Output of a DFT surrogate for possibly hypothetical materials.

yttrium fluoride (111) covered by lead(111)
functional: ML-r2SCAN+rVV10
remark: this method failed a lab check
work of separation (WoS): 0.3 J m-2

CaGeS3 [P-1]
functional: ML-r²SCAN
electron effective mass: 1.1 m0